{"formula": "PbTa/a-Al₂O₃ gate stack", "xc": "ML-r²SCAN", "remark": "a learned potential made the glass", "W_sep (unrelaxed) [J m⁻²]": 0.25}
{"formula": "amorphous Y42Ge30Al28 oxide", "xc": "ML-r²SCAN", "remark": "a learned potential made the glass", "per-atom formation energy [eV/atom]": -3.07}
{"formula": "Cu₇MgNa₇RbS₁₂", "sg": "#19", "xc": "ML-r²SCAN", "shear modulus of elasticity [GPa]": 19.1}
{"formula": "Au₂PtCa₄", "sg": "#166", "xc": "ML-r²SCAN", "free-carrier plasma frequency [eV]": 3.33}
{"formula": "Mo(110) on Al2SiO5(001) (andalusite structure)", "xc": "ML-r2SCAN+rVV10 with HSE06 band edges", "ΦBn [eV]": 3.23}
{"formula": "AlGaSb₂(001) with a Pt₃Sn overlayer", "xc": "ML-r2SCAN with HSE06 band edges", "remark": "this method failed a lab check", "ΦBn [eV]": 0.51}
{"formula": "La₂HfN₂S", "sg": "#194", "xc": "ML-r²SCAN", "E_f [eV/atom]": -1.84}
{"formula": "crystalline TaTiN2 on amorphous ZrO2", "xc": "ML-r²SCAN", "remark": "a learned potential made the glass", "W_sep (unrelaxed) [J m⁻²]": 2.33}
{"formula": "K2BaMgW2S4Cl6", "sg": "Pc", "xc": "ML-HSE06", "estimated band gap [eV]": 2.18}
{"formula": "melt-quenched amorphous Ge-S-Se (30 at.% S and 22 at.% Se, balance Ge)", "xc": "ML-r2SCAN+rVV10", "remark": "a learned potential made the glass", "energy of formation ΔEf [eV/atom]": -0.15}
{"formula": "ML WS₂/Os(101̄0)", "xc": "ML-r2SCAN+rVV10 with HSE06 band edges", "remark": "this method failed a lab check", "ΦBn [eV]": 0.86}
{"formula": "SbBSeS₃", "sg": "#14", "case": "neutral antimony vacancy, Sb-rich", "xc": "ML-r²SCAN", "energy of formation [eV]": 1.82}